| formula | space group | system | method | remark | result |
|---|---|---|---|---|---|
| ZrAg/β-Ga$_{2}$O$_{3}$(100) metal-semiconductor junction | - | - | ML-r2SCAN | - | interface energy -3.35 J/m² |
| amorphous Si$_{26.8}$Al$_{6.3}$B$_{4.1}$O$_{50.3}$N$_{12.6}$ | - | - | ML-r²SCAN+rVV10 | a learned potential made the glass | density 2.43 g/cm³ |
| 1L platinum diselenide on a silver(111) electrode | - | - | ML-r²SCAN+rVV10 | - | unrelaxed work of separation 0.90 J/m² |
| CaBi$_{2}$/gallium antimonide (110) metal-semiconductor junction | - | - | ML-r2SCAN | - | interface energy -0.06 J/m² |
| radium thulium niobium oxide Ra$_{2}$TmNbO$_{6}$ | P2$_{1}$/c | - | ML-r2SCAN | - | static dielectric constant 41.7 |
| 2L-TiOCl | - | - | ML-r²SCAN+rVV10 | this method failed a lab check | work of separation 0.223 J/m² |
| Tl2UF7 | C2/c | - | ML-HSE06 | - | electronic permittivity 2.98 |
| Sb2PdSi3 | P4mm | (110) surface | ML-r2SCAN | - | surface energy 0.56 J/m2 |